Learned estimates of DFT results for possibly hypothetical materials (not calculations):

Calculations on tetragonal YZrTi4Zn2 [P4/mmm] with ML-r2SCAN meta-GGA yield an imaginary part of the dielectric constant due to interband transitions at 1 eV of 41.5.